Machine-learning estimates, not calculations

* monoclinic HfO2, Mo-on-Hf substitution adjacent to substitutional Ba on the Hf site: estimated HSE06 E_B (neutral) 4.01 eV